# Approximate values from a learned model for possibly hypothetical materials

With ML-r2SCAN, we obtain for CrMnP2 [P21/m] a minimum plasma frequency of 1.78 eV.

Calculations on monoclinic Nb4P3 [C2/m] with ML-r2SCAN yield a minimum plasma frequency of 2.62 eV.

With ML-r2SCAN, we obtain for TaCoReOs9 [Pmm2] a minimum plasma frequency of 3.39 eV.

With ML-r2SCAN, we obtain for tetragonal V5Rh4Ag [P4/mmm] a minimum plasma frequency of 3.14 eV.

Calculations on tetragonal ordered Zr0.2Ti0.8 [I4/m] with ML-r2SCAN yield a minimum plasma frequency of 3.11 eV.

Calculations on tetragonal Sc2NiZn2In6 [P4/mmm] with ML-r2SCAN yield a minimum plasma frequency of 4.00 eV.

With ML-r2SCAN, we obtain for orthorhombic Mg2Pd6ZnSb [Iba2] a minimum plasma frequency of 3.88 eV.

With ML-r2SCAN, we obtain for tetragonal V5Au4Cu [P4/mmm] a minimum plasma frequency of 2.90 eV.